Predictions of a model fitted to DFT for materials that may not exist (not simulated directly)

With ML-r²SCAN+U, we obtain for CaFeSiO<sub>4</sub> (space group P-1, No. 2) a shear elastic modulus of 45.6 GPa.
With ML-DFT (r2SCAN), we obtain for ordered SrAl<sub>0.8</sub>In<sub>0.2</sub> (space group P4/mmm, No. 123) a shear elastic modulus of 21.7 GPa.
With ML-DFT (r2SCAN), we obtain for Hf2RhAg3 (space group P4mm) a shear elastic modulus of 51 GPa.
With ML-DFT (r2SCAN), we obtain for NaLi<sub>2</sub>V<sub>3</sub>Ag<sub>6</sub>S<sub>12</sub> (space group R-3m, No. 166) a shear elastic modulus of 9.4 GPa.
With ML-r²SCAN+rVV10, we obtain for Cs<sub>4</sub>Al<sub>9</sub>GaSi<sub>3</sub>Ir<sub>16</sub>Ru<sub>3</sub> (space group P3m1, No. 156) a shear elastic modulus of 41.9 GPa.
With ML-DFT (r2SCAN), we obtain for SrLa<sub>5</sub>Zn<sub>6</sub> (space group Cmmm, No. 65) a shear elastic modulus of 24.5 GPa.
With ML-DFT (r2SCAN), we obtain for TiIrCo<sub>2</sub> (space group Fm-3m, No. 225) a shear elastic modulus of 87 GPa.
With ML-DFT (r2SCAN), we obtain for TlCa<sub>2</sub>Au<sub>2</sub>Te<sub>5</sub> (space group I4/mmm, No. 139) a shear elastic modulus of 16.9 GPa.
With ML-r²SCAN+rVV10, we obtain for Ca<sub>4</sub>Au<sub>7</sub> (space group R-3m, No. 166) a shear elastic modulus of 20.5 GPa.
Calculations on Hf<sub>2</sub>GeW<sub>6</sub>C<sub>8</sub> (space group Pm-3m, No. 221) with ML-r²SCAN+rVV10 yield a shear elastic modulus of 189 GPa.
Calculations on PbFe<sub>5</sub>(HSO<sub>4</sub>)<sub>7</sub>(SO<sub>4</sub>)<sub>5</sub> (space group P1, No. 1) with ML-r²SCAN+U yield a shear elastic modulus of 23.4 GPa.
Calculations on Li<sub>3</sub>Cr<sub>8</sub>N<sub>12</sub> (space group R-3m, No. 166) with ML-DFT-PBEsol yield a shear elastic modulus of 166 GPa.
With ML-r²SCAN+rVV10, we obtain for AgTaF<sub>6</sub> (space group Fm-3m, No. 225) a shear elastic modulus of 5.7 GPa.
With ML-r²SCAN+rVV10, we obtain for Cd<sub>3</sub>I<sub>2</sub>Sb<sub>3</sub> (space group C2/m, No. 12) a shear elastic modulus of 11.3 GPa.
Calculations on Cs<sub>2</sub>Ca(TeO<sub>3</sub>)<sub>2</sub> (space group R-3m, No. 166) with ML-DFT (r2SCAN) yield a shear elastic modulus of 17.3 GPa.
Calculations on Y<sub>2</sub>MnNi<sub>2</sub> (space group Immm, No. 71) with ML-DFT (r2SCAN) yield a shear elastic modulus of 31.2 GPa.
Calculations on Lu<sub>3</sub>Ca<sub>2</sub>YSi<sub>2</sub>O<sub>12</sub> (space group I4<sub>1</sub>/acd, No. 142) with ML-DFT (r2SCAN) yield a shear elastic modulus of 78 GPa.
Calculations on Sr<sub>2</sub>Cu<sub>6</sub>Si<sub>4</sub>Pd<sub>8</sub>Ru (space group P222<sub>1</sub>, No. 17) with ML-DFT (r2SCAN) yield a shear elastic modulus of 50 GPa.
Calculations on Cu4Tl3Sn4 (space group Immm) with ML-DFT (r2SCAN) yield a shear elastic modulus of 16.9 GPa.
With ML-r²SCAN+U, we obtain for MnGe(SO<sub>4</sub>)<sub>3</sub> (space group P2<sub>1</sub>, No. 4) a shear elastic modulus of 30.3 GPa.
Calculations on LiVF<sub>4</sub> (space group P-31m, No. 162) with ML-r²SCAN+U yield a shear elastic modulus of 36.2 GPa.
With ML-DFT (r2SCAN), we obtain for HfZrNiPdBi<sub>2</sub> (space group Pmm2, No. 25) a shear elastic modulus of 54 GPa.
With ML-r²SCAN+rVV10, we obtain for KRb7Nb8O16 (space group Pma2) a shear elastic modulus of 57 GPa.
With ML-DFT (r2SCAN), we obtain for LiNdAl<sub>2</sub> (space group Fm-3m, No. 225) a shear elastic modulus of 40.5 GPa.
Calculations on K<sub>2</sub>ZnPt<sub>2</sub>O<sub>6</sub> (space group C222<sub>1</sub>, No. 20) with ML-r²SCAN+rVV10 yield a shear elastic modulus of 37.7 GPa.
Calculations on Sr<sub>2</sub>Au<sub>6</sub>GaSi (space group R-3m, No. 166) with ML-DFT (r2SCAN) yield a shear elastic modulus of 20.1 GPa.
With ML-r²SCAN+rVV10, we obtain for Pd<sub>3</sub>Cu (space group Pnma, No. 62) a shear elastic modulus of 54 GPa.
With ML-DFT (r2SCAN), we obtain for Ti<sub>4</sub>SrSeS<sub>2</sub> (space group P2/m, No. 10) a shear elastic modulus of 55 GPa.
Calculations on Sr<sub>2</sub>LaSiPt<sub>3</sub> (space group Pm, No. 6) with ML-DFT (r2SCAN) yield a shear elastic modulus of 25.5 GPa.
With ML-DFT (r2SCAN), we obtain for Hf5SC6 (space group I4/m) a shear elastic modulus of 150 GPa.
Calculations on Lu2O(MgO3) (space group P21/c) with ML-r²SCAN+U yield a shear elastic modulus of 73 GPa.
With ML-DFT (r2SCAN), we obtain for MgSnP<sub>2</sub>O<sub>7</sub> (space group P2<sub>1</sub>/c, No. 14) a shear elastic modulus of 35.8 GPa.